{"formula": "La5AuIn2", "sg": "Pbam", "case": "neutral Au vacancy, Au-rich", "xc": "ML-r2SCAN meta-GGA", "defect formation energy [eV]": 2.44}
{"formula": "monoclinic Lu3FeSi3", "sg": "C2/m", "case": "neutral Fe monovacancy (V_Fe), Fe-rich", "xc": "ML-r2SCAN meta-GGA", "defect formation energy [eV]": 1.23}
{"formula": "trigonal Y2SeS2", "sg": "P-3m1", "case": "neutral Se monovacancy (V_Se), Se-rich", "xc": "ML-r2SCAN meta-GGA", "defect formation energy [eV]": 4.71}
{"formula": "rhombohedral HfNbN2", "sg": "R3m", "case": "neutral N monovacancy (V_N), N-rich", "xc": "ML-r2SCAN meta-GGA", "defect formation energy [eV]": 2.26}
{"formula": "orthorhombic Ca3La2Ge5", "sg": "Cmcm", "case": "neutral La monovacancy (V_La), La-rich", "xc": "ML-r2SCAN meta-GGA", "defect formation energy [eV]": 3.14}
{"formula": "rhombohedral RuHf4Se8", "sg": "R-3m", "case": "neutral Se monovacancy (V_Se), Se-rich", "xc": "ML-r2SCAN+rVV10", "defect formation energy [eV]": 3.32}
{"formula": "rhombohedral ErMg3Ni8", "sg": "R3m", "case": "neutral Ni monovacancy (V_Ni), Ni-rich", "xc": "ML-r2SCAN meta-GGA", "defect formation energy [eV]": 1.22}
{"formula": "Bi12Sc11AlO48", "sg": "C2", "case": "neutral Al vacancy, Al-rich", "xc": "ML-r2SCAN meta-GGA", "defect formation energy [eV]": 12.09}